ML estimates for known or invented materials:

When Ba2OSe (space group R-3m) is calculated with ML-r²SCAN and r²SCAN+rVV10, the ε(0) is 23. When HfMn4V2Bi2O13 (space group Pnma, no. 62) is calculated with ML-r²SCAN+U, with HSE06's ε∞, the ε(0) is 23. We ran ML-PBEsol on Ga2TiO5 (space group C2/c) and found that its ε(0) is 61. We ran ML-r2SCAN on RbLiN2H4S2O6 (space group P-1, no. 2) and found that its ε(0) is 4.9. We ran ML-HSEsol on ZnSiP2 (space group I-42d, no. 122) and found that its ε(0) is 11. When Ba3Na8Np2S37 (barium sodium neptunium sulfide) (space group C2, no. 5) is calculated with ML-r2SCAN, the ε(0) is 9. We ran ML-r²SCAN and r²SCAN+rVV10 on RbCuCl2 (rubidium copper chloride) (space group R-3m, no. 166) and found that its ε(0) is 4.0. We ran ML-r²SCAN and r²SCAN+rVV10 on BaAgAuSnS4 (space group C2) and found that its ε(0) is 12. We ran ML-r²SCAN and r²SCAN+rVV10 on Sc2Te3 (scandium telluride) (space group P-31c, no. 163) and found that its ε(0) is 23. We ran ML-r2SCAN on LiPa3Mn9AlO20 (space group P63, no. 173) and found that its ε(0) is 18. We ran ML-r2SCAN on KW2SbO8 (space group P-1) and found that its ε(0) is 15. When Cs3InO3 (cesium indium oxide) (space group C2/m, no. 12) is calculated with ML-r2SCAN, the ε(0) is 11. We ran ML-r²SCAN+U and HSE06 on Ba2MnFeNi2Sb4O14 (space group C2/c, no. 15) and found that its ε(0) is 15. We ran ML-r²SCAN and HSE06 on Cs2ZrCl4F2 (space group C2/m, no. 12) and found that its ε(0) is 6.4. We ran ML-r²SCAN+U, with HSE06's ε∞ on TaV2CrSnO9 (space group C2/m, no. 12) and found that its ε(0) is 23. We ran ML-HSEsol on zircon-type LuAsO4 and found that its ε(0) is 9. When YInN2 (yttrium indium nitride) (space group P-3m1, no. 164) is calculated with ML-r²SCANh, the ε(0) is 20. When Sc2ZrO5 (scandium zirconium oxide) (space group Pnma, no. 62) is calculated with ML-r2SCAN, the ε(0) is 36. We ran ML-r²SCAN+U and HSE06 on Ra3Si9Mo6Se14O28 (space group Cc) and found that its ε(0) is 9. When BaAl2O4 (barium aluminum oxide) (space group R3c, no. 161) is calculated with ML-HSE06, the ε(0) is 11. When LiSeO3Cl (space group C2/m) is calculated with ML-r²SCANh, the ε(0) is 5.0. We ran ML-r²SCAN and r²SCAN+rVV10 on Cs2W3S11 (cesium tungsten sulfide) (space group Pm, no. 6) and found that its ε(0) is 8. We ran ML-r2SCAN on Co2Sn3O8 (space group C2/m) and found that its ε(0) is 10. We ran ML-r²SCAN+U and HSE06 on Ca2MnO4 (space group I4/mmm) and found that its ε(0) is 24. When MgAl3GaTe3Se4 (space group Cc, no. 9) is calculated with ML-r²SCAN and PBEsol+U, the ε(0) is 9. When Na2HAsO4 (space group P-1, no. 2) is calculated with ML-r²SCAN and r²SCAN+rVV10, the ε(0) is 6.1. When KBa(CO3)F (space group Pmc21, no. 26) is calculated with ML-r²SCAN and HSE06, the ε(0) is 8. When K3LaY2Te6 (space group C2/m) is calculated with ML-r²SCAN and r²SCAN+rVV10, the ε(0) is 12. When AgInGeSe4 (space group I-4, no. 82) is calculated with ML-r²SCANh, the ε(0) is 10. When Bi2FeO(TeO3)2Br3 (space group P21/m) is calculated with ML-r²SCAN+U+rVV10 and HSE06, the ε(0) is 26. When BiMgF5 (bismuth magnesium fluoride) (space group I41cd, no. 110) is calculated with ML-r2SCAN, the ε(0) is 10. When Mg4Cd3SiP16 (space group P-62c, no. 190) is calculated with ML-r²SCAN+rVV10, the ε(0) is 13.